Values estimated by a neural network

1. YLa3Ba3GeSe6 (C2/m): ML-HSE06 estimated band-gap energy 0.00 eV
2. Cs3AsO3S (P21/m): ML-HSE06 estimated band-gap energy 4.62 eV
3. Co4In2O9 (P-3c1): ML-HSE06 estimated band-gap energy 3.44 eV
4. Al2PbCl8 (C2/c): ML-HSE06 estimated band-gap energy 5.46 eV
5. PbNa2 (P63/mmc): ML-HSE06 estimated band-gap energy 0.00 eV
6. AgBe2GaSe4 (I-42m): ML-HSE06 estimated band-gap energy 2.76 eV
7. WTl2O6 (Pbcn): ML-HSE06 estimated band-gap energy 2.41 eV
8. Bi4Ni6Cu3NaSe2 (Pnma): ML-HSE06+D3 estimated band-gap energy 0.00 eV
9. Cs4RbK3H8 (C2/m): ML-HSE06 estimated band-gap energy 3.55 eV
10. Al2CaTe4 (P4/mnc): ML-HSE06 estimated band-gap energy 2.00 eV
11. RuAg10LiBr18 (P-31c): ML-HSE06 estimated band-gap energy 0.00 eV
12. Cs2LuF5 (Cmcm): ML-HSE06 estimated band-gap energy 7.59 eV
13. LuIn2BO6 (P21/c): ML-HSE06 estimated band-gap energy 3.95 eV
14. Ga4HgP4Te (Cm): ML-HSE06 estimated band-gap energy 1.34 eV
15. Sn8Ga3Y4Te15 (I-43m): ML-G0W0 with spin-orbit coupling estimated band-gap energy 0.53 eV
16. Hg3GeSe2F6 (P-3m1): ML-HSE06 estimated band-gap energy 4.04 eV
17. GeW2O7 (C2/c): ML-HSE06 estimated band-gap energy 0.90 eV
18. SiAs4Se8 (P-4): ML-HSE06 estimated band-gap energy 1.92 eV
19. CsTmCdSe3 (Cm): ML-HSE06 (remark: 4f levels left out) estimated band-gap energy 2.84 eV
20. VZr3K6Te9S2 (Cmmm): ML-DD-RSH-CAM with spin-orbit coupling estimated band-gap energy 1.04 eV
21. Ca2TeO5 (P21/c): ML-evGW0 estimated band-gap energy 5.62 eV
22. SnGa4S8 (P-3m1): ML-GW (G₀W₀@r2SCAN) estimated band-gap energy 1.80 eV
23. SnIn4GeO8 (R3m): ML-HSE06 estimated band-gap energy 1.02 eV
24. CsTe4Se2 (P1): ML-HSE06 estimated band-gap energy 1.05 eV